Y2Mg2Co (No. 15)
functional: ML-r²SCAN
phonon-limited resistivity at 300 K: 74 μΩ cm

Hf3Ti7AlN9 (No. 123)
functional: ML-GGA-PBEsol
phonon-limited resistivity at 300 K: 31.1 μΩ cm

SeNb3Ru4 (No. 162)
functional: ML-r²SCAN
phonon-limited resistivity at 300 K: 127 μΩ cm

SmPtAs (No. 194)
functional: ML-r²SCAN
phonon-limited resistivity at 300 K: 51 μΩ cm

Y5HfN4 (No. 12)
functional: ML-r²SCAN
phonon-limited resistivity at 300 K: 54 μΩ cm

Mg2Cu7Ni28Hg7Pd28 (Cmm2)
functional: ML-r²SCAN
phonon-limited resistivity at 300 K: 10.1 μΩ cm

Y8MnPd8Au7 (C2/m)
functional: ML-r²SCAN
phonon-limited resistivity at 300 K: 30.3 μΩ cm

SrAg2As2 (No. 139)
functional: ML-r²SCAN
phonon-limited resistivity at 300 K: 48 μΩ cm

RuS6 (No. 221)
functional: ML-r²SCAN
phonon-limited resistivity at 300 K: 36.7 μΩ cm

Pt5CoGe (No. 123)
functional: ML-r²SCAN
phonon-limited resistivity at 300 K: 18.5 μΩ cm

LuCrB4 (No. 55)
functional: ML-r²SCAN
phonon-limited resistivity at 300 K: 44.7 μΩ cm

Zr3MoRh2 (No. 187)
functional: ML-GGA-PBEsol
phonon-limited resistivity at 300 K: 28.2 μΩ cm

Ti2AsN (No. 194)
functional: ML-r²SCAN
phonon-limited resistivity at 300 K: 28.6 μΩ cm

Y8Hf8MoWN12 (No. 166)
functional: ML-r²SCAN
phonon-limited resistivity at 300 K: 47 μΩ cm

Pd7As (No. 12)
functional: ML-r²SCAN
phonon-limited resistivity at 300 K: 22.5 μΩ cm

Hf2CrAl3 (No. 194)
functional: ML-r²SCAN
phonon-limited resistivity at 300 K: 64 μΩ cm